Machine-learning estimates, not calculations

Calculations on Be on Si's site next to Bi on Si's site in 4H-SiC with ML-estimated HSE06 yield a binding energy of the 0 complex of 0.79 eV.

With ML-predicted r2SCAN, we obtain for the Cl_O–V_O complex, q = +1 in garnet Y3Al5O12 a hopping barrier for long-range diffusion of 3.59 eV.